Estimates from a network trained on simulations for materials that may not exist.

[ML-r2SCAN meta-GGA] In2Zn6Mg3 (C2/m): spectral reflectance R(λ) at 450 nm = 83.0 %
[ML-r2SCAN+rVV10] amorphous Sn44Zn29Ge27 oxide (remark: a learned potential made the glass): average bond length d_avg = 1.986 Å